Output of a DFT surrogate for materials that may not exist.

According to ML-r2SCAN, orthorhombic SrZr2O5 (space group Pmmn) has an energy of formation of -3.56 eV/atom.